## Tm₂GeO₅ in Pnma, orthorhombic
ML-r2SCAN and HSE06 results
ionic permittivity: 8.4

## Y3TiN2Sb2 in P3m1
ML-r2SCAN meta-GGA results
intensity reflection coefficient at 550 nm: 48.4 %

## La₂Ni₄Mo₆IrN₅ in Pmmm, orthorhombic
ML-r2SCAN meta-GGA results
maximum plasma energy ħω_p: 3.18 eV

## Zn₂Co₃IrSi₂ in Pn3̄m, cubic
ML-r2SCAN meta-GGA results
largest local moment: 0.79 μB

## CrEuAsS₄ in Ama2, orthorhombic
ML-PBEsol+U results
maximum effective transverse piezoelectric coefficient e_31,f: 0.329 C m⁻²

## ThPtGa in I4/mcm, tetragonal
ML-r2SCAN meta-GGA results
K: 125 GPa

## HfVCAs in P6̄m2, hexagonal
ML-r2SCAN meta-GGA results
density of states at the Fermi level: 0.249 per eV per atom

## PdPt₄Au₂ in Cmmm, orthorhombic
ML-r2SCAN meta-GGA results
characteristic Debye temperature Θ: 209 K